formula	symmetry	functional	remark	predicted electronic band gap [eV]
SrLiSmAl2S6	I41/amd	ML-HSE06	4f levels left out	3.33
BaSr$_{2}$FeN$_{4}$	Cmcm, #63	ML-HSE06	-	1.35